Estimated by a model fitted to DFT

Task: estimate the surrogate r²SCAN+rVV10 result for Pmn21 Cu3AsS4(010) on I-42d CuPN2(110).
Answer: work of separation 1 J/m²

Q: What does surrogate r²SCAN+rVV10 give for a Ta2C (01-11) (P-3m1)/Cu2CdSiTe4 (103) (I-42m) junction (remark: this method failed a lab check: work of separation)?
A: The work of separation is 1.98 J/m².

Task: estimate the surrogate r²SCAN+rVV10 result for an Ir (100) (Fm-3m)/TaTe2 (20-1) (C2/m) junction.
Answer: work of separation 1.84 J/m²

Q: What does surrogate r²SCAN+rVV10 give for a LiTl (110) (Pm-3m)/Ca2Ge (001) (Pnma) junction (remark: this method failed a lab check: work of separation)?
A: The work of separation is 0.94 J/m².

Task: estimate the surrogate r²SCAN+rVV10 result for a VB2 (10-12) (P6/mmm)/HfO2 (100) (P42/nmc) junction (remark: this method failed a lab check: work of separation).
Answer: work of separation 2.1 J/m²

Q: What does surrogate r²SCAN+rVV10 give for an YTaO4 (001) (P2/c)/TeO3 (01-12) (R-3c) junction?
A: The work of separation is 2.44 J/m².

Q: What does surrogate r²SCAN+rVV10 give for Pm-3m LaSn3(100) on P4132 Nb3Al2C(100)?
A: The work of separation is 2.73 J/m².

Task: estimate the surrogate r²SCAN+rVV10 result for a TiSi2 (001) (Fddd)/Fe (111) (Im-3m) junction.
Answer: work of separation 4.28 J/m²

Q: What does surrogate r²SCAN+rVV10 give for a Hf3Ge2 (100) (P4/mbm)/Ca2Ge (100) (Pnma) junction (remark: this method failed a lab check: work of separation)?
A: The work of separation is 1.74 J/m².

Q: What does surrogate r²SCAN+rVV10 give for a K3P (0001) (P63/mmc)/RuGa2 (001) (Fddd) junction?
A: The work of separation is 0.85 J/m².

Q: What does surrogate r²SCAN+rVV10 give for a Gd2BiO2 (101) (I4/mmm)/CuInTe2 (110) (I-42d) junction (remark: this method failed a lab check: work of separation)?
A: The work of separation is 0.76 J/m².

Task: estimate the surrogate r²SCAN+rVV10 result for a NiSb (10-10) (P63/mmc)/PrH2 (111) (Fm-3m) junction.
Answer: work of separation 1.42 J/m²

Task: estimate the surrogate r²SCAN+rVV10 result for a TaNi3 (010) (Pmmn)/W2C (010) (Pbcn) junction.
Answer: work of separation 5.27 J/m²

Task: estimate the surrogate r²SCAN+rVV10 result for a SrIn2O4 (001) (Pnma)/K2PtCl4 (001) (P4/mmm) junction.
Answer: work of separation 0.62 J/m²

Task: estimate the surrogate r²SCAN+rVV10 result for I41/amd Mo2N(001) on R-3m KPrS2(10-14) (remark: this method failed a lab check: work of separation).
Answer: work of separation 1.23 J/m²

Q: What does surrogate r²SCAN+rVV10 give for P63/mmc Hf(0001) on C2/m AlWO4(20-1) (remark: this method failed a lab check: work of separation)?
A: The work of separation is 3.22 J/m².

Q: What does surrogate r²SCAN+rVV10 give for an AlInN2 (110) (Pmc21) [wurtzite (10-10)]/SrMg2As2 (10-11) (P-3m1) junction?
A: The work of separation is 1.25 J/m².

Task: estimate the surrogate r²SCAN+rVV10 result for a NdTe (100) (Fm-3m)/LaBr3 (11-20) (P63/m) junction (remark: this method failed a lab check: work of separation).
Answer: work of separation 0.5 J/m²

Q: What does surrogate r²SCAN+rVV10 give for a Ni (100) (Fm-3m)/RbAgO (110) (I4/mmm) junction (remark: this method failed a lab check: work of separation)?
A: The work of separation is 0.76 J/m².

Task: estimate the surrogate r²SCAN+rVV10 result for Be (0001) on top of IrO2 (101) (remark: this method has passed no lab check, and failed one on pairs that react).
Answer: work of separation 4.66 J/m²

Q: What does surrogate r²SCAN+rVV10 give for a GaSb (111)A (F-43m)/MgI2 (0001) (P-3m1) junction?
A: The work of separation is 0.2 J/m².

Q: What does surrogate r²SCAN+rVV10 give for a Sc5Si3 (10-10) (P63/mcm)/BaO (100) (Fm-3m) junction (remark: this method failed a lab check: work of separation)?
A: The work of separation is 1.51 J/m².

Task: estimate the surrogate r²SCAN+rVV10 result for a Ru5Si3 (010) (Pbam)/LaAsTe (100) (Pnma) junction (remark: this method failed a lab check: work of separation).
Answer: work of separation 1.83 J/m²

Task: estimate the surrogate r²SCAN+rVV10 result for an YSi2 (103) (I41/amd)/BaAgP (0001) (P63/mmc) junction (remark: this method failed a lab check: work of separation).
Answer: work of separation 0.63 J/m²

Task: estimate the surrogate r²SCAN+rVV10 result for a Ru5Si3 (010) (Pbam)/Cs2PtC2 (11-20) (P-3m1) junction (remark: this method failed a lab check: work of separation).
Answer: work of separation 1.14 J/m²

Q: What does surrogate r²SCAN+rVV10 give for a NbB2 (10-11) (P6/mmm)/CaSnO3 (01-12) (R-3) junction (remark: this method failed a lab check: work of separation)?
A: The work of separation is 1.34 J/m².

Q: What does surrogate r²SCAN+rVV10 give for P4/mmm MnPt(001) on P63/mmc Tm(10-10)?
A: The work of separation is 3.32 J/m².

Q: What does surrogate r²SCAN+rVV10 give for Ga (010) on top of AlF3 (01−12) (remark: this method failed a lab check: a work of adhesion's change between two substrates)?
A: The work of separation is 0.33 J/m².

Q: What does surrogate r²SCAN+rVV10 give for a Pd7Se4 (010) (P21212)/CuAlSe2 (101) (I-42d) junction (remark: this method failed a lab check: work of separation)?
A: The work of separation is 1.05 J/m².

Q: What does surrogate r²SCAN+rVV10 give for a Mg3NF3 (100) (Pm-3m)/PbZrO3 (001) (Pbam) junction?
A: The work of separation is 2.56 J/m².

Q: What does surrogate r²SCAN+rVV10 give for a TaIr3 (111) (Pm-3m)/YPt2 (111) (Fd-3m) junction?
A: The work of separation is 4.48 J/m².

Task: estimate the surrogate r²SCAN+rVV10 result for a Na (110) (Im-3m)/Ag2SO4 (001) (Fddd) junction (remark: this method failed a lab check: work of separation).
Answer: work of separation 1.35 J/m²